These calculated values have been blurred a little, so none is exact

formula & space group & case & method & result \\
\hline
SiC & F-43m & vacancy-mediated P diffusion, 3C, on Si's site, paired with a vacancy of Si, charge 0, unpaired electrons: 1 & approximate HSE06 & kinetic barrier to long-range diffusion (in all three dimensions) 5.01 eV \\
Cu & Fm-3m & Cu-site Ga with an adjacent Cu vacancy, fcc & approximate r2SCAN & activation energy for migration (in all three dimensions) 0.56 eV \\